ML estimates (not first-principles results)

Pa$_8$HfS$_{17}$ (C2/m, monoclinic) | ML-r2SCAN | shear wave velocity: 2.25 km/s
Be$_3$Fe$_2$Rh (P4/mmm, tetragonal) | ML-r2SCAN | shear wave velocity: 3.77 km/s
Cu$_3$Ge$_2$VO$_9$ (C2/m, monoclinic) | ML-r2SCAN+U | shear wave velocity: 3.48 km/s
BaCaMg (P6/mmm, hexagonal) | ML-r2SCAN | shear wave velocity: 1.86 km/s
V6ScSn (Pm-3) | ML-r2SCAN | shear wave velocity: 3.05 km/s
Ba$_3$Te$_2$H$_6$Se$_6$O$_{22}$ (P$\bar{1}$, triclinic) | ML-r2SCAN+rVV10 | shear wave velocity: 1.98 km/s
Sc$_8$AsP$_3$Se$_4$ (R$\bar{3}$m, rhombohedral) | ML-r2SCAN | shear wave velocity: 3.77 km/s
LaYTeSe$_3$O$_3$ (Cmc2$_1$, orthorhombic) | ML-r2SCAN | shear wave velocity: 2.22 km/s